Output of a DFT surrogate (not first-principles results)

K₃U₃Al₂FeSe₉ (space group Cmcm) by ML-r2SCAN+rVV10 => daylight transmission at 10 nm thickness 80.7 %